Values estimated by a neural network for possibly hypothetical materials

Formula; Symmetry; Case; Method; Remark; Result
(411)-oriented TaVRu₂ surface; I4/mmm; -; ML-r²SCAN; -; work function Φ 4.17 eV
(110)-oriented Co(BF₄)F surface; C2/c; -; ML-RPBE; -; E_ads(N) from RPBE 2.74 eV
(401̄)-oriented KSrVAsO₃F₃ surface; Cm; -; ML-r²SCAN; -; surface energy per unit area 0.46 J/m2
SrMgSi₂O₆; C2/c; substitutional Ho on the Sr site, growth conditions most conducive to defect formation; ML-r²SCAN with HSE06 band edges; further charges may be stable; formation energy with the Fermi level at midgap -0.40 eV
Cs₂Li₃GaS₄; Ibam; -; ML-r²SCAN and r²SCAN+rVV10; -; static εr 8.0
MoSiP2S; P3m1; neutral S vacancy, S-rich; ML-r²SCAN+rVV10; -; formation energy 3.48 eV
LiZrTi4TaSi10N2; Amm2; -; ML-GGA-PBEsol; -; ΔHf -0.81 eV per atom
BaPd₂Ge; Pmmn; -; ML-r²SCAN; -; resistivity ρ at 300 K 23.7 micro-ohm cm
Gd2Zr2O7; Fd-3m; -; ML-r²SCAN; -; me* 0.91 m_0
Li₂Sr₂Ge₅O₁₃; P6̄2m; for T = 300 K; ML-r²SCAN; -; lattice thermal conductivity κl in the absence of isotopic disorder 1.47 W/(m K)
NaGaBi3; R-3m; -; ML-r²SCAN+rVV10; -; predicted electronic band gap 0.00 eV
elemental gallium (Ga); I4/mmm; dilute Ni impurity; ML-r²SCAN; -; solution energy relative to the elemental solute -0.14 eV
amorphous Si65Sc24La11 oxide; -; -; ML-r²SCAN; a learned potential made the glass; predicted Eg including tail states 4.38 eV
(112)-oriented Re₂SiP₂ surface; P4̄c2; -; ML-r²SCAN; -; valence band maximum below the vacuum level 4.91 eV
amorphous Si₀.₂Ti₀.₈O₂/GaAs; -; -; ML-r²SCAN with hybrid band edges; "a learned potential made the glass; this method failed a lab check"; electron injection barrier 0.89 eV
(131)-oriented BaMnO₂Se surface; Cmcm; -; ML-r²SCAN; -; valence band maximum below the vacuum level 4.58 eV
largely disordered BaW/amorphous ZrO₂ interface; -; -; ML-r²SCAN; "a learned potential made the glass; this method failed a lab check"; effective gate work function φm,eff 3.47 eV
Re (0001)/Re-terminated rhenium diboride-structured ReB₂ (0001) interface; -; -; ML-r²SCAN+rVV10; this method failed a lab check; separation work 5.80 J/m2
ZrTe₂/ML BiOBr; -; -; ML-r²SCAN+rVV10; -; work of adhesion W_adh for rigid separation 0.21 J/m2
C7H7BrOS; P212121; -; ML-DD-r²SCANH with spin-orbit coupling; -; predicted electronic band gap 5.75 eV
amorphous Ga72Nb28 oxide; -; -; ML-r²SCAN; a learned potential made the glass; static dielectric constant 13.5
a-Cr–Ta–Si–N (37 at.% Cr, 19 at.% Ta, 37 at.% Si and 7 at.% N, 2.850 g/cm3); -; -; ML-r²SCAN; a learned potential made the glass; static dielectric constant 17.4
Fe₃InO₆; P1; -; ML-r²SCAN; -; high-frequency dielectric constant ε∞ (r2SCAN) 6.06
Cd₇GaRu₇S₂₂; P4₁2₁2; substitutional Dy on the Cd site; ML-r²SCAN+rVV10 with HSE06 band edges; "further charges may be stable; 4f levels left out"; donor level (0/1+) above Ev 1.08 eV
CaNbAl₂V₇O₁₂; R3m; -; ML-r²SCAN+U; -; effective mass of a hole (m*h) 6.8 m_0
a-Lu₀.₅₄Si₀.₃₂Nb₀.₀₇La₀.₀₇Ox; -; -; ML-r²SCAN+rVV10; a learned potential made the glass; Young modulus 96 GPa
CdBeS2; Pna21; (100) surface, from the bulk band edges; ML-r²SCAN; -; valence band maximum below the vacuum level 6.40 eV
(101)-oriented Ba₂SrAl₂As₄ surface; C2/m; from the bulk band edges; ML-r²SCAN+rVV10; -; valence band maximum below the vacuum level 3.45 eV
Ni₉As₂PdO₁₃; R3; -; ML-r²SCAN; -; me* 2.23 m_0
(010)-oriented Nb₄Mn₂Si₅ surface; Ibam; -; ML-r²SCAN; -; surface energy per unit area 2.07 J/m2
Ba₃Mg₆AlIn₂Ag₃; Pca2₁; -; ML-r²SCAN; -; predicted electronic band gap 0.00 eV
K₂AlI₄F; P4/mmm; -; ML-r²SCAN+rVV10; -; me* 0.42 m_0